Machine-learning estimates, not calculations

{"formula": "MoSi₂(101) with a NiS(101̄1) overlayer", "xc": "ML-predicted r2SCAN+rVV10", "ideal work of separation [J/m^2]": 2.4}
{"formula": "Cu(100) with a Nb₅Se₄(110) overlayer", "xc": "ML-predicted r2SCAN+rVV10", "ideal work of separation [J/m^2]": 1.6}
{"formula": "CuInS₂(110) with a Ba₃V₂O₈(011̄2) overlayer", "xc": "ML-predicted r2SCAN+rVV10", "ideal work of separation [J/m^2]": 0.8}
{"formula": "TiIr₃(111) with a hexagonal C(0001) overlayer", "xc": "ML-predicted r2SCAN+rVV10", "ideal work of separation [J/m^2]": 0.8}
{"formula": "film of CuPd(110) on W₅Si₃(101)", "xc": "ML-predicted r2SCAN+rVV10", "remark": "this method has passed no lab check, and failed one on pairs that react", "ideal work of separation [J/m^2]": 3.9}
{"formula": "Fm-3m Cu(111) on Pnma Sb2S3(100)", "xc": "ML-predicted r2SCAN+rVV10", "remark": "this method failed a lab check: work of separation", "ideal work of separation [J/m^2]": 1}
{"formula": "P2/c ScTaO4(110) on Fd-3m La2Sn2O7(100)", "xc": "ML-predicted r2SCAN+rVV10", "ideal work of separation [J/m^2]": 1.4}
{"formula": "PbS(110) with a ZnAl₂Te₄(100) overlayer", "xc": "ML-predicted r2SCAN+rVV10", "ideal work of separation [J/m^2]": 0.3}